# Learned estimates of DFT results for possibly hypothetical materials (not first-principles results)

Calculations on a-S$_{73}$As$_{20}$Ge$_{7}$ with ML-r2SCAN+rVV10 (remark: a learned potential made the glass) yield a formation energy per atom of -0.06 eV per atom.